Estimates, from a fitted model

Columns: ML-estimated formation enthalpy per atom [eV per atom]; ML-estimated thermal conductivity [W/m·K]; ML-estimated volume per atom [Å³]; ML-estimated melting temperature T_m [kelvins]; ML-estimated bulk modulus [gigapascals]
iron oxide (Fe₃O) (space group #194), -0.55 11 10.99 1361 145
intermetallic CaMn₄Ga₈, -0.26 9 16.11 1155 84
Sr₃Bi₁.₀₆Cl₀.₁₉₄N₀.₇₇₆O₀.₀₅, -1.14 1.0 29.6 1608 44.2
MgH6Te0.3S0.7O7, -1.48 1.5 9.01 692 37.5
cerium oxide (CeO₃), -2.86 5.0 13.18 1712 128
intermetallic PrZn₂ (space group #194), -0.39 11 21.8 1185 53
neodymium selenide (NdSe₃), -1.38 7.7 25.0 1358 49.8
intermetallic SmYb₂, -0.05 1.9 39.4 1128 19.2
nickel molybdenum fluoride (Ni₃Mo₂F₁₃), -2.42 3.4 12.46 1008 37.6
intermetallic YbCd₂, -0.35 30 25.6 1012 48.3
tungsten iron sulfide (WFeS₄), -0.58 5.9 18.94 1286 46.9
lithium cobalt lead oxide (Li₀.₇₁Co₀.₈Pb₀.₂O₂), -1.53 3.5 9.55 1397 119
SnCl, -0.78 4.8 29.1 490 21.9
Rb2NiCl4, -1.74 1.0 29.4 832 16.2
intermetallic NdMo₅, 0.08 29 17.76 2123 175
gadolinium cobalt oxide (GdCoO₃), -2.59 5.6 10.54 2041 177